Estimates for ideal, clean interfaces

estimated r2SCAN+rVV10 gives a film of Re(10-11) on Ti2AlC(0001) a work of separation of 5.7 J/m². estimated r2SCAN+rVV10 predicts that a film of SnS2(0001) on Ca3WO6(010) has a work of separation of 0.4 J/m². estimated r2SCAN+rVV10 gives a film of CoPt(100) on CaF2(111) (remark: this method failed a lab check: work of separation) a work of separation of 0.6 J/m². estimated r2SCAN+rVV10 gives a film of Ti3SiC2(0001) on Nb3Sn(110) a work of separation of 5.2 J/m². estimated r2SCAN+rVV10 predicts that a film of cubic La2O3(110) on CuGaS2(101) has a work of separation of 1.1 J/m². estimated r2SCAN+rVV10 gives a film of GaAs(110) on LaTaO4(001) a work of separation of 0.7 J/m². estimated r2SCAN+rVV10 predicts that a film of LaH2(110) on ZnF2(110) (remark: this method failed a lab check: work of separation) has a work of separation of 1.8 J/m². estimated r2SCAN+rVV10 gives the V(110)/ruthenium diboride-type RuB2(210) interface (remark: this method has passed no lab check, and failed one on pairs that react) a work of separation of 5.3 J/m².